# Surrogate-model predictions for materials that may not exist (not first-principles results)

Compound; Symmetry; Theory; Remark; Result
MgPd5Sb; P4/mmm; ML-r2SCAN; -; predicted electronic band gap 0.0 eV
amorphous Si61La34Al5 oxynitride with 28% N; -; ML-r2SCAN; a learned potential made the glass; ε_s 13